Surrogate-model predictions

{"formula": "BaMoO3 (110) on a Ti8Se3 (001) substrate", "xc": "ML-r2SCAN+rVV10", "work of separation W_sep [J m-2]": 2.5}
{"formula": "ScGe2 (010) on a TbZn (100) substrate", "xc": "ML-r2SCAN+rVV10", "work of separation W_sep [J m-2]": 2.9}
{"formula": "CeO2 (110) on an ilmenite-type CaSnO3 (01-12) substrate", "xc": "ML-r2SCAN+rVV10", "work of separation W_sep [J m-2]": 1.4}
{"formula": "P63/mmc Co(10-10) on P4/nmm SmSF(001)", "xc": "ML-r2SCAN+rVV10", "remark": "this method failed a lab check: work of separation", "work of separation W_sep [J m-2]": 1.8}
{"formula": "LaS (100) on a GaSb (100) substrate", "xc": "ML-r2SCAN+rVV10", "remark": "this method failed a lab check: work of separation", "work of separation W_sep [J m-2]": 1.5}
{"formula": "NaYS2 (0001) on a hexagonal MoTe2 (0001) substrate", "xc": "ML-r2SCAN+rVV10", "work of separation W_sep [J m-2]": 0.3}
{"formula": "Y2C (0001) on a Pd7Se2 (100) substrate", "xc": "ML-r2SCAN+rVV10", "work of separation W_sep [J m-2]": 3.4}
{"formula": "MgBr2 (0001) on a CdTe (100) substrate", "xc": "ML-r2SCAN+rVV10", "work of separation W_sep [J m-2]": 0.2}